Estimated by a model fitted to DFT

Formula	Case	Theory	Hopping barrier for long-range diffusion [eV]
HfO2	W in interstitial configuration carrying total charge +4, monoclinic	ML-r2SCAN	2.69